{"formula": "crystalline Mn3OsN4–amorphous Al2O3 interface", "xc": "ML-r2SCAN", "remark": "a learned potential made the glass", "work of separation with slabs frozen at the interface geometry [J/m^2]": 1.35}
{"formula": "Tl3Ti–amorphous SiO2 interface", "xc": "ML-r2SCAN", "remark": "a learned potential made the glass", "work of separation with slabs frozen at the interface geometry [J/m^2]": 0.16}
{"formula": "Pt3Ca–amorphous Al2O3 interface", "xc": "ML-r2SCAN", "remark": "a learned potential made the glass", "work of separation with slabs frozen at the interface geometry [J/m^2]": 1.74}
{"formula": "largely disordered Zr3Ti–amorphous Al2O3 interface", "xc": "ML-r2SCAN", "remark": "a learned potential made the glass", "work of separation with slabs frozen at the interface geometry [J/m^2]": 4.24}
{"formula": "La3W–amorphous Al2O3 interface", "xc": "ML-r2SCAN", "remark": "a learned potential made the glass", "work of separation with slabs frozen at the interface geometry [J/m^2]": 2.90}
{"formula": "largely disordered W3Lu–amorphous ZrO2 interface, with 4.5 O/nm² at the interface", "xc": "ML-r2SCAN", "remark": "a learned potential made the glass", "work of separation with slabs frozen at the interface geometry [J/m^2]": 4.21}
{"formula": "CoSc–amorphous ZrO2 interface, with 7 O/nm² at the interface", "xc": "ML-r2SCAN", "remark": "a learned potential made the glass", "work of separation with slabs frozen at the interface geometry [J/m^2]": 3.78}
{"formula": "Co3W–amorphous HfO2 interface", "xc": "ML-r2SCAN", "remark": "a learned potential made the glass", "work of separation with slabs frozen at the interface geometry [J/m^2]": 2.33}
{"formula": "SiTl–amorphous HfO2 interface", "xc": "ML-r2SCAN", "remark": "a learned potential made the glass", "work of separation with slabs frozen at the interface geometry [J/m^2]": 0.68}
{"formula": "Cd3Ag–amorphous HfO2 interface, with 2 O/nm² at the interface", "xc": "ML-r2SCAN", "remark": "a learned potential made the glass", "work of separation with slabs frozen at the interface geometry [J/m^2]": 2.05}
{"formula": "Ta3Pt–amorphous ZrO2 interface", "xc": "ML-r2SCAN", "remark": "a learned potential made the glass", "work of separation with slabs frozen at the interface geometry [J/m^2]": 3.63}
{"formula": "Hf3Ta–amorphous ZrO2 interface", "xc": "ML-r2SCAN", "remark": "a learned potential made the glass", "work of separation with slabs frozen at the interface geometry [J/m^2]": 4.48}